A fitted model's guesses (not calculations):

Within ML-hybrid DFT (HSE06), Na4VO4(OH) (#62) is found to have an electronic permittivity of 2.54.